Compound, Space group, System, Theory, Remark, Result
Ir3MnAu2, "R-3m, no. 166", -, ML-r2SCAN meta-GGA, -, ħω_p 3.97 eV
germanium monosulfide (100) [Pnma] on top of silica(10-10) [P3_221], -, -, ML-r²SCAN+rVV10, this method failed a lab check, interfacial work of separation 1.14 J m-2
"junction between sodium tantalate and Pb0.5Ba0.5TiO3, strained to SrTiO3 (001)", -, -, an ML model of a dielectric-dependent hybrid + spin-orbit coupling, this method failed a lab check, barrier height for holes going from the first layer to the second layer -1.36 eV
Ti4CrAu3, I4/mcm, -, ML-r2SCAN meta-GGA, -, formation energy from the elements -0.29 eV/atom
MnFe, P-6m2, (10-11) surface, "ML-BEEF-vdW, on RPBE's structures", -, adsorption energy ΔE_O calculated with the BEEF-vdW functional -1.37 eV
BiCd3Ca(021) surface, "Cmcm, no. 63", -, ML-r²SCAN+rVV10, -, workfunction 3.82 eV
ZnMg2S3, "Cc, no. 9", substitutional Cl impurity at the S site, ML-r²SCAN with HSE06 band edges, further charges may be stable, acceptor ionization energy (0/-) 3.79 eV
Tl4La3YS8, R-3m, -, ML-r²SCAN+rVV10, -, bulk elastic modulus 46.3 GPa
Pt5Si4, P21/m, (100) surface, ML-r2SCAN meta-GGA, -, surface energy 1.44 J m-2
"a-NbZrBaON (18.7 at.% Nb, 14.3 at.% Zr, 3.7 at.% Ba, 31.6 at.% O and 31.6 at.% N)", -, -, ML-r²SCAN with HSE06's shift, a learned potential made the glass; this method failed a lab check, predicted optical gap E_opt from Tauc extrapolation 2.94 eV
"a-Si0.877C0.123:H (19 at.% H, 1.996 g/cm3)", -, -, ML-r2SCAN meta-GGA, a learned potential made the glass, static k value 13.4
"junction between Ga0.875In0.125N and In0.3125Al0.1875Ga0.5N, strained to AlN (0001)", -, -, ML-HSE06 + spin-orbit coupling, this method failed a lab check, barrier height for electrons going from the first layer to the second layer -0.28 eV
RuAlRhO6, "P-31c, no. 163", -, ML-r2SCAN meta-GGA, without LO-TO splitting, highest Γ-point phonon frequency 710 cm^-1
HgAs2S4, P21/c, -, ML-r²SCAN and HSE06, -, low-frequency dielectric constant 14.5
interface between cobalt aluminide (110) and Ta-terminated tantalum diboride (0001), -, -, ML-r²SCAN+rVV10, this method failed a lab check, interfacial work of separation 5.03 J m-2
VB4, "P4/mbm, no. 127", -, ML-r2SCAN meta-GGA, -, elastic shear modulus 212 GPa
ZrScYO5, "P31m, no. 157", -, ML-PBE0, -, formation energy from the elements -3.65 eV/atom
Rb3Mg2CdAs3, P-3m1, -, ML-r2SCAN meta-GGA, -, ε_elec from r2SCAN 6.66
Nb2Ta4Ca3O18, "P-1, no. 2", -, ML-r²SCAN+U, -, m_h* 6.4 m_e
rhenium trioxide on gallium nitride (10-10), -, -, ML-r2SCAN meta-GGA, -, interfacial energy -0.06 J m-2
RhMnAs, "P-62m, no. 189", -, ML-r2SCAN meta-GGA, without LO-TO splitting, highest Γ-point phonon frequency 265 cm^-1
MnLi12O7, "Pnma, no. 62", -, ML-r²SCAN+U and HSE06, -, ε_inf 2.89
SnIrNiSrAs, "P4/nmm, no. 129", -, ML-r2SCAN meta-GGA, -, predicted VBM–CBM gap 0.00 eV
potassium tetrathionate, "Cc, no. 9", substitutional Cl impurity at the O site, ML-HSE06 hybrid DFT, further charges may be stable, charge-state transition level (+/0) referenced to the VBM 2.12 eV
"junction between Al0.625Ga0.375As0.25P0.75 and gallium phosphide, strained to GaAs (001)", -, -, ML-HSE06 + spin-orbit coupling, this method failed a lab check, barrier height for holes going from the first layer to the second layer -0.30 eV
1L MoSSe (S side down) in contact with aluminum(100), -, -, ML-r²SCAN+rVV10, -, work of separation without relaxation 0.49 J m-2
ZnAl2HfCs2S7(011) surface, "Cmc2_1, no. 36", from the bulk band edges, ML-r²SCAN+rVV10, -, valence band maximum below the vacuum level 5.76 eV
interface between Sc0.6Nd0.4O1.5 and gallium nitride, -, -, ML-r²SCAN with hybrid band edges, a learned potential made the glass; this method failed a lab check; 4f levels left out, electron tunneling barrier 1.61 eV
lanthanum indate (100) [Pnma]/Ba2NF(10-14) [R-3m] heterojunction, -, -, ML-r²SCAN+rVV10 with HSE06 band edges, -, barrier height for holes going from the film to the substrate -2.47 eV
amorphous Co50Fe27P23, -, -, ML-r2SCAN meta-GGA, a learned potential made the glass; the modulus is about 15% above a fully relaxed glass's, elastic modulus 164 GPa
Sc2ZnS4, "P4/mmm, no. 123", -, ML-r2SCAN meta-GGA, -, room-temperature resistivity 42.8 uOhm cm
CuBS2(101) [I-42d]/cadmium sulfide (10-10) [P6_3mc] heterojunction, -, -, ML-r²SCAN+rVV10 with HSE06 band edges, -, barrier height for holes going from the film to the substrate 0.83 eV